# Estimates from a network trained on simulations for possibly hypothetical materials

According to ML-r²SCAN, a neutral N vacancy (V_N) in ZrZnN2 [P3m1, trigonal] (N-rich) has a formation energy of 3.28 eV.
According to ML-r²SCAN, a neutral Ge vacancy (V_Ge) in Sr5GeP2 [P2_12_12_1, orthorhombic] (Ge-rich) has a formation energy of 2.67 eV.
At the ML-r²SCAN level, a neutral La vacancy (V_La) in InPd2La [Pmma, orthorhombic] (La-rich) shows a formation energy of 3.48 eV.
At the ML-r²SCAN level, a neutral Zn vacancy (V_Zn) in Sn2ZnY [P4/nmm, tetragonal] (Zn-rich) shows a formation energy of 0.48 eV.
According to ML-r²SCAN, a neutral Dy vacancy (V_Dy) in Al2RuDy [Cmcm, orthorhombic] (Dy-rich) has a formation energy of 3.70 eV.
At the ML-r²SCAN level, a neutral N vacancy in Cu2C3N3H3I2 [Cmc21] (N-rich) shows a formation energy of 2.65 eV.
At the ML-r2SCAN+rVV10 level, a neutral S vacancy (V_S) in Cd5Te4S [Imm2, orthorhombic] (S-rich) shows a formation energy of 2.77 eV.
At the ML-r²SCAN level, a neutral Cu vacancy (V_Cu) in Cu2MgSc [P4/mmm, tetragonal] (Cu-rich) shows a formation energy of 0.80 eV.
At the ML-r²SCAN level, a neutral Sr vacancy (V_Sr) in CuRhSrSb2 [P4/nmm, tetragonal] (Sr-rich) shows a formation energy of 3.68 eV.
At the ML-r²SCAN level, a neutral O vacancy (V_O) in HfSrCO5 [C2/c, monoclinic] (O-rich) shows a formation energy of 5.00 eV.
According to ML-r²SCAN, a neutral Si vacancy in TlCeSiS4 [P-1] (Si-rich) has a formation energy of 3.02 eV.
At the ML-r2SCAN+rVV10 level, a neutral Te vacancy (V_Te) in Ac2TeSe2 [R-3m, rhombohedral] (Te-rich) shows a formation energy of 4.62 eV.
According to ML-r²SCAN, a neutral Zr vacancy (V_Zr) in ZnZr2B6 [Pbam, orthorhombic] (Zr-rich) has a formation energy of 3.95 eV.
According to ML-r²SCAN, a neutral N vacancy (V_N) in LaB7C3N4 [P6_3/m, hexagonal] (N-rich) has a formation energy of 6.51 eV.
According to ML-r²SCAN, a neutral O vacancy in Sr6CaS2O11 [Fdd2] (O-rich) has a formation energy of 3.57 eV.
At the ML-r²SCAN level, a neutral O vacancy (V_O) in GaFeBi2O6 [Pnma, orthorhombic] (O-rich) shows a formation energy of 3.63 eV.